formula & symmetry & system & theory & remark & result \\
\hline
Pbam Y$_4$C$_5$(100) on a R$\bar{3}$m Bi$_2$Te$_2$S(0001) substrate & - & - & ML-r²SCAN+rVV10 with HSE06 band edges & this method failed a lab check & Schottky barrier Φ$_n$ -0.8 eV \\
Pd$_3$Se$_2$Si$_2$ & C2/m & (20$\bar{1}$) surface & ML-r2SCAN & - & DFT-r2SCAN CO adsorption energy -0.6 eV \\
Mo7TcS16 & Amm2 & neutral Tc vacancy, Tc-rich & ML-r²SCAN+rVV10 & - & formation energy E$_f$ 4.9 eV \\
B$_4$C$_2$O$_{12}$SbTe & Cc & (20$\bar{1}$) surface & ML-r2SCAN & - & E$_{vac}$ − E$_{VBM}$ 6.3 eV \\
amorphous SiCaBAlO$_x$N$_y$ (Si:Ca:B:Al = 61:27:7:5, O:N = 54:46) & - & - & ML-r²SCAN with HSE06's shift & a learned potential made the glass; this method failed a lab check & predicted Tauc optical gap 5.1 eV \\
β-(Al$_x$Ga$_{1-x}$)$_2$O$_3$ (x = 0.375)/β-Al$_x$In$_{1-x}$GaO$_3$ (x = 0.75) heterostructure, strained to β-Ga$_2$O$_3$ (010) & - & - & an ML model of a dielectric-dependent hybrid + spin-orbit coupling & this method failed a lab check & CBO (β-Al$_{0.75}$In$_{0.25}$GaO$_3$ − β-Al$_{0.75}$Ga$_{1.25}$O$_3$) -0.3 eV \\
SrHfO$_3$/NaSbO$_3$ heterostructure, strained to KNbO$_3$ (001) & - & - & an ML model of a dielectric-dependent hybrid + spin-orbit coupling & this method failed a lab check & VBO (SrHfO$_3$ − NaSbO$_3$) 0.2 eV \\
B$_9$C$_3$F$_{15}$ & R$\bar{3}$ & - & ML-r2SCAN & - & static relative permittivity 3.6 \\
sodium silver sulfide Na$_3$AgS$_2$ & Ibam & (010) surface, from the bulk band edges & ML-HSE06 & - & E$_{vac}$ − E$_{VBM}$ 4.4 eV \\
CaLaMnNbO$_6$ & Pc & - & ML-HSE06 & - & optical permittivity ε$_{opt}$ 4.5 \\
Y-Zn-Sn-Au compound Y$_{11}$Zn$_8$Sn$_2$Au$_7$ & Pmm2 & - & ML-r2SCAN & - & Drude plasma energy ħΩ_p 3.0 eV \\
F$\bar{4}$3m CdSe(110) on a P4/ncc Sr$_3$SiO$_5$(110) substrate & - & - & ML-r²SCAN+rVV10 & this method failed a lab check & ideal work of separation (W$_{sep}$) 0.8 J m⁻² \\
amorphous Ge$_{23}$Se$_{25}$Ta$_{26}$Te$_{26}$ & - & - & ML-r²SCAN+D3 & a learned potential made the glass & predicted electronic gap not counting tail states 1.6 eV \\
Cc Cu$_2$SiS$_3$(010) on a P2/c ScTaO$_4$(010) substrate & - & - & ML-r²SCAN+rVV10 & this method failed a lab check & ideal work of separation (W$_{sep}$) 1.0 J m⁻² \\
Fe$_2$O$_{19}$P$_5$V$_2$ & Ima2 & (101) surface & ML-r2SCAN & - & γ$_{surf}$ 0.8 J m⁻² \\
Y5NbMo2O16 & P2/c & - & ML-r2SCAN & - & electronic dielectric permittivity ε$_{el}$ (r2SCAN meta-GGA) 4.6 \\
GeOZr$_4$ & C2/c & (21$\bar{1}$) surface & ML-r2SCAN & - & electron work function 3.4 eV \\
strontium rhodium oxide SrRh$_2$O$_4$ & Fd$\bar{3}$m & (110) surface & ML-r2SCAN & - & γ$_{surf}$ 1.4 J m⁻² \\
RbPbIF2 & Cmcm & - & ML-r2SCAN & - & ΔH$_f$ -2.2 eV/atom \\
Y/ZnTe(110) Schottky junction & - & - & ML-r2SCAN & - & interfacial energy σ -2.3 J m⁻² \\
amorphous As$_{37}$Ge$_{25}$Te$_{38}$ & - & - & ML-r²SCAN+rVV10 & a learned potential made the glass & energy of formation 0.1 eV/atom \\
P4/mmm TiAl(101) on a P6$_3$mc CdS(10$\bar{1}$0) substrate & - & - & ML-r²SCAN+rVV10 & this method failed a lab check & ideal work of separation (W$_{sep}$) 1.6 J m⁻² \\
O$_7$P$_2$Sb & P2$_1$ & O vacancy hopping, ion charge: -2, path: the easiest & ML-HSE06 on a learned potential's paths & - & migration energy 0.8 eV \\
Fd-3m Co3O4(100) on P-3m1 BaMg2Bi2(10-11) & - & - & ML-r²SCAN+rVV10 with HSE06 band edges & - & VBO (Co$_3$O$_4$ − BaMg$_2$Bi$_2$) -2.3 eV \\